compound, method, remark, result
SiO2(10-10) (P3221) covered by ZrSiS(001) (P4/nmm), ML-r²SCAN+rVV10, this method failed a lab check, work of separation 1.25 J/m^2
amorphous SiO2/HfO2 with an oxide layer of 75% Al and 25% C, ML-DFT-r2SCAN, a learned potential made the glass; this method failed a lab check; the HfO2 is largely crystalline, threshold-voltage change (ΔVTH) 0.085 V